# ML estimates for known or invented materials (not simulated directly)

| formula | symmetry | system | theory | remark | result |
|---|---|---|---|---|---|
| ZrH$_2$ (112) (I4/mmm)/HfO$_2$ (100) (P4$_2$/nmc) Schottky contact | - | - | ML-r2SCAN+rVV10 with HSE06 band edges | this method failed a lab check | n-type Schottky barrier height 1.72 eV |
| MnCuGe$_2$IrPd$_2$Pt | F$\bar{4}$3m, cubic | - | ML-DFT (r2SCAN) | - | E$_f$ -0.33 eV per atom |
| ZnSnSb$_2$ (110) (I$\bar{4}$2d) covered by HoRh (100) (Pm$\bar{3}$m) | - | - | ML-r2SCAN+rVV10 | this method failed a lab check | interface separation energy 2.80 J m⁻² |
| BaGeSe$_3$ | C2/m, monoclinic | - | ML-r2SCAN+rVV10 | - | hole effective mass m$_h$* 0.85 mₑ |
| a-Hf$_{0.6}$Ta$_{0.4}$O$_{2.2}$ in contact with GaP | - | - | ML-r2SCAN with hybrid band edges | a learned potential made the glass; this method failed a lab check | conduction band offset (barrier for electrons) 1.10 eV |
| BeSi$_2$B$_2$O$_8$ (101) surface | I4$_1$/acd, tetragonal | - | ML-DFT (r2SCAN) | - | E$_{vac}$ − E$_{VBM}$ 7.52 eV |
| ordered In$_{0.5}$Ga$_{0.5}$As (010) surface | Pna2$_1$, orthorhombic | from the bulk band edges | ML-hybrid DFT (HSE06) | - | E$_{vac}$ − E$_{VBM}$ 5.23 eV |
| NaAl$_5$P$_4$Te$_2$ | I$\bar{4}$m2, tetragonal | P-on-Te antisite defect | ML-r2SCAN with HSE06 band edges | further charges may be stable | E(0/−) - E$_{VBM}$ 0.45 eV |
| Y$_2$Bi$_5$Pd$_2$Rh | Cmc2$_1$, orthorhombic | - | ML-DFT (r2SCAN) | - | electron-phonon resistivity at 300 K 86 μΩ·cm |
| KGa$_3$ (103) surface | I$\bar{4}$m2, tetragonal | from the bulk band edges | ML-DFT (r2SCAN) | - | E$_{vac}$ − E$_{VBM}$ 3.27 eV |
| interface between Ta (110) and CaTiO$_3$ (100) | - | - | ML-r2SCAN+rVV10 | this method failed a lab check | work of interfacial separation per unit area 2.27 J m⁻² |
| a-HfO$_2$ with a largely disordered RuMg overlayer | - | - | ML-DFT (r2SCAN) | a learned potential made the glass; this method failed a lab check | effective work function of the metal on the dielectric 3.77 eV |
| BiI$_3$ (0001) (R$\bar{3}$)/Ag$_2$ZnSiS$_4$ (010) (Pc) stack | - | - | ML-r2SCAN+rVV10 with HSE06 band edges | - | VBO (BiI$_3$ relative to Ag$_2$ZnSiS$_4$) -0.27 eV |
| PaOAg$_2$ | R3m, rhombohedral | - | ML-r2SCAN+rVV10 | - | E$_f$ -1.26 eV per atom |
| Mn$_7$Si$_3$O$_{20}$ | Cm, monoclinic | - | ML-hybrid DFT (HSE06) | - | predicted energy band gap 2.92 eV |
| Y$_2$ZrSnGe$_4$O$_{14}$ | C2, monoclinic | - | ML-hybrid DFT (HSE06) | - | predicted energy band gap 4.08 eV |
| La$_5$O$_2$NSe$_4$ (010) surface | C2/m, monoclinic | from the bulk band edges | ML-hybrid DFT (HSE06) | - | E$_{vac}$ − E$_{VBM}$ 4.57 eV |
| suzukiite (BaVSi$_2$O$_7$) | - | - | ML-r2SCAN+U and HSE06 | - | static dielectric constant 7.5 |
| interface between Tl (0001) and MgWO$_4$ ($\bar{1}$11) | - | - | ML-r2SCAN+rVV10 | this method failed a lab check | work of interfacial separation per unit area 0.40 J m⁻² |
| Na2HgSrF6 | Pna21 | - | ML-r2SCAN+U | without LO-TO splitting | highest optical phonon frequency at Γ 419 cm^-1 |
| Co3Mg | Pmmn | (001) surface | an ML model of the study of adsorption in HSE06 (starting from r2SCAN+rVV10's structures) | - | HSE06 adsorption energy of CO -1.33 eV |
| non-crystalline 62.6La$_2$O$_3$-37.4SnO$_2$ (mol%) | - | - | ML-DFT (r2SCAN) | a learned potential made the glass | static dielectric constant 23.1 |
| Ir (110) contact to monolayer GaSe | - | - | ML-r2SCAN+rVV10 with HSE06 band edges | this method failed a lab check | n-type Schottky barrier height 0.99 eV |
| InGaAs (In content 31.25%)/CdMgS (Cd content 6.25%) heterojunction (substrate: CdS(001)) | - | - | ML-HSE06 + spin-orbit coupling | this method failed a lab check | VBO (In$_{0.3125}$Ga$_{0.6875}$As relative to Cd$_{0.0625}$Mg$_{0.9375}$S) 2.19 eV |
| interface between Rh (111) and VB (111) | - | - | ML-r2SCAN+rVV10 | this method failed a lab check | work of interfacial separation per unit area 5.27 J m⁻² |
| YSc$_4$Co$_{12}$Ru$_6$Ag$_2$B$_{10}$ (12$\bar{3}$2) surface | R3m, rhombohedral | - | ML-BEEF-vdW, on RPBE's structures | - | energy of adsorption E$_{ad}$ of hydrogen at the BEEF-vdW level -0.77 eV |
| Li$_8$N$_2$O$_9$ | P$\bar{1}$, triclinic | native O interstitial, defect formation energy minimized over growth conditions | ML-r2SCAN with HSE06 band edges | further charges may be stable | formation energy with the Fermi level at midgap 2.19 eV |
| Sc$_2$Np$_3$O$_8$ | P$\bar{1}$, triclinic | - | ML-PBEsol+U | - | static dielectric constant 23.0 |
| Ra$_2$SrUO$_6$ | Pca2$_1$, orthorhombic | - | ML-DFT (r2SCAN) | - | hole effective mass m$_h$* 3.18 mₑ |
| a-HfO$_2$ with an AlCd overlayer, with 4.5 O/nm² at the interface | - | - | ML-DFT (r2SCAN) | a learned potential made the glass; this method failed a lab check | effective work function of the metal on the dielectric 3.71 eV |
| Ra$_{10}$Ge$_6$Pt$_9$O$_{40}$ | P2$_1$/m, monoclinic | - | ML-hybrid DFT (HSE06) | - | clamped-ion dielectric permittivity ε(∞) 4.09 |
| MoSi$_2$ | R$\bar{3}$m, rhombohedral | Si vacancy (V$_\text{Si}$) diffusion, path: the easiest | ML-r2SCAN on a learned potential's paths | - | migration barrier E$_m$ 0.43 eV |